Predictions of a model fitted to DFT.

Compound; Space group; Functional; E_vac − E_VBM [eV]
CuBe3YO5(01-12) surface; No. 166; ML-r2SCAN; 4.20